README: all listed values are machine-learned estimates of what the stated method would give and should not be cited as calculations or measurements. Some random noise has been added.

For Se on the Si sublattice at the Si(111) face beneath a layer of Ir (fcc) (remark: an idealized interface), the interface segregation energy (lowest-energy interface site minus semiconductor bulk site) expected from ML-r²SCAN is -1.8 eV.
The ML-r²SCAN+rVV10 number for the film-substrate work of separation (including relaxation, with the impurity remaining on the surface where it is more stable) of the Cr(110)/Y2O3(110) boundary decorated with 7.6e14 Cr atoms per square centimetre (remark: this method failed a lab check: a work of adhesion's change between two substrates) is 2.4 J/m^2.
Based on ML-HSE06, the binding energy of the complex (neutral pair from neutral constituents, positive means attraction) for the Te-Pt pair (Te<sub>O</sub>–Pt<sub>i</sub>) in alpha-quartz silica is estimated at 1.0 eV.
System: Li at an interstitial site located at the Si(111)/Hf3Si2 (U3Si2 type) boundary (remark: an idealized interface); functional: ML-r²SCAN; segregation energy per atom (most stable interface position minus a position inside the semiconductor): -0.3 eV.
Method: ML-r²SCAN; property: dopant segregation energy (positive if the dopant prefers the semiconductor interior to every interface site); structure: the S_i defect at the plane of contact between PdGa and Si(001) (remark: an idealized interface); value: -2.01 eV.
Method: ML-r²SCAN; property: segregation energy (final minus initial energy as the dopant leaves the semiconductor interior for the best interface site); structure: Zr at an interstitial site placed at the Lu3Si5-on-Ge(111) interface (remark: an idealized interface); value: about -3.44 eV.
Using ML-HSE06, we find that the binding energy E_b for neutral pair from neutral constituents (> 0 is attractive) for a vacancy of Hf next to Li on Zr's site in HfZrO4 (Pc, an ordered alloy) is 0.8 eV.
For a system consisting of one Cu atom in an interstitial position at the Si(111) face beneath a layer of NbB (remark: an idealized interface), the ML-r²SCAN interfacial segregation energy (energy at the preferred interface site, taking the semiconductor interior as zero) is about -1.5 eV.
For a single Pd interstitial at the buried interface of TiB2 (AlB2 type)-covered Si(111) (remark: an idealized interface), we find the ML-r²SCAN bulk-to-interface segregation energy to be -1.5 eV.
Using ML-HSE06, we find that the binding energy E$_{b}$ (positive means attraction) for neutral pair from neutral constituents for a nearest-neighbor Cd$_\text{Ge}$–C$_\text{Si}$ pair in zinc-blende SiGe (chemically ordered alloy) is 0.5 eV.
With the ML-r²SCAN functional, the best-site segregation energy (interface minus semiconductor interior) for the Cr interstitial at the plane of contact between ErSi and Ge(110) (remark: an idealized interface) works out to -2.7 eV.
[ML-r²SCAN] The work of separation (relaxed separated slabs minus the joined interface, per unit area, with the impurity on its preferred side) for TiSi(001) coated with Sn(100), with 9.9e14 atoms/cm² of Mn at the boundary (remark: not checked against measurements) is 3.00 J/m^2.
Modelling Ba(110) on MgSiN2(100) with F at a dose of 7.3e14 cm^-2 between them (remark: this method failed its lab check) with ML-r²SCAN+rVV10, one finds that the work of separation is about 1.6 J/m^2.
As for the Cl interstitial at the interface of a-Ga0.9Al0.1O1.5 on Si(001) (remark: an idealized interface; a learned potential made the glass), the interface segregation energy (referenced to the dopant inside the semiconductor, negative if the best interface site attracts it) with ML-r²SCAN comes out at -4.77 eV.
